Within ML-r2SCAN, Ca4Cu4P12Rh11 (R-3m, no. 166) is found to have an avg. Im ε_inter for λ from 800 to 2500 nm of 27.7.
Ca4TiTa3N8 (P3, no. 143) was studied in ML-r2SCAN, where its avg. Im ε_inter for λ from 800 to 2500 nm equals 5.7.
Within ML-r2SCAN, La3Ni2Sn2N3 (I4/mmm, no. 139) is found to have an avg. Im ε_inter for λ from 800 to 2500 nm of 9.5.
Within ML-r2SCAN, TiBeSi2 (P-3m1, no. 164) is found to have an avg. Im ε_inter for λ from 800 to 2500 nm of 29.0.
Within ML-r2SCAN, Sr3Mg2Fe4Ni6 (P-4m2, no. 115) is found to have an avg. Im ε_inter for λ from 800 to 2500 nm of 34.0.
Within ML-r2SCAN, BaRu2O5 (R3m) is found to have an avg. Im ε_inter for λ from 800 to 2500 nm of 11.9.
Y3Hf9Cu2Ge16Rh6 (R3m, no. 160) was studied in ML-r2SCAN, where its avg. Im ε_inter for λ from 800 to 2500 nm equals 30.1.
Ta2ZrB2 (P4/mbm, no. 127) was studied in ML-r2SCAN, where its avg. Im ε_inter for λ from 800 to 2500 nm equals 26.0.